CrMnB in Fmmm, orthorhombic / ML-r²SCAN / bulk elastic modulus: 203 GPa
Ba₂Be₂PtO₆ in R3̄m, rhombohedral / ML-HSE / estimated band-gap energy: 3.8 eV
Au host with Cu solute at T = 550 K / ML-r²SCAN / free energy change per solute atom on segregation from the bulk to grain boundaries: -0.1 eV
Pt₄GaSb in P4/mmm, tetragonal / ML-r²SCAN / estimated band-gap energy: 0.0 eV
amorphous Y68Hf20Zr12 oxide / ML-r2SCAN+rVV10 (remark: a learned potential made the glass) / elastic modulus (E): 123 GPa
SrRh2Pt in Cmcm, Rh and Sr on each other's sites, charge: 0 / ML-r²SCAN / ΔE for site exchange of a nearby atom pair: 3.4 eV
In₀.₁₈₇₅Al₀.₈₁₂₅As₀.₃₇₅Sb₀.₆₂₅/GaSb₀.₉₃₇₅As₀.₀₆₂₅ (substrate: GaAs(001)) / ML-HSE06+SOC (remark: this method failed a lab check) / conduction band offset of the second layer with respect to the first layer: 0.2 eV
ML ZrS₂ supported on Ta(111) / ML-r2SCAN+rVV10 with HSE06 band edges (remark: this method failed a lab check) / electron injection barrier: 0.6 eV
VPt3 on AlN(0001) / ML-r²SCAN / interface energy per unit area: 1.9 J/m²
BaLa₃Al₂ in P4/m, tetragonal, (211) surface / ML-r²SCAN / surface energy: 0.7 J/m²
BaSr₄Ga₂ in R3̄m, rhombohedral / ML-r²SCAN / elastic shear modulus: 11 GPa
PdSnMoO₆ in P4₂nm, tetragonal / ML-PBEsol+U (remark: without LO-TO splitting) / ω_max(Γ): 780 1/cm